# Surrogate-model predictions for real and hypothetical materials

1L-PtTe2 on a Cd(10-10) electrode by ML-r2SCAN+rVV10 with HSE06 band edges (remark: this method failed a lab check) → electron barrier 0.66 eV
1L-BiOBr on a Pt(110) electrode by ML-r2SCAN+rVV10 with HSE06 band edges (remark: this method failed a lab check) → electron barrier -0.24 eV
1L-SnS2 on a Td-WTe2 electrode by ML-r2SCAN+rVV10 with HSE06 band edges (remark: this method failed a lab check) → electron barrier 0.26 eV
1L-PtS2 on a 1T-TaS2 electrode by ML-r2SCAN+rVV10 with HSE06 band edges (remark: this method failed a lab check) → electron barrier 0.96 eV
1L-MoSSe (S side down) on an Au(111) electrode by ML-r2SCAN+rVV10 with HSE06 band edges (remark: this method failed a lab check) → electron barrier 0.44 eV
monolayer MoSe2 on CoSi2(111) by ML-r2SCAN+rVV10 with HSE06 band edges (remark: this method failed a lab check) → electron barrier 1.23 eV
monolayer MoSSe (S side down) on TiC(100) by ML-r2SCAN+rVV10 with HSE06 band edges (remark: this method failed a lab check) → electron barrier 0.35 eV
1L-WSSe (Se side down) on an Al(100) electrode by ML-r2SCAN+rVV10 with HSE06 band edges (remark: this method failed a lab check) → electron barrier 1.07 eV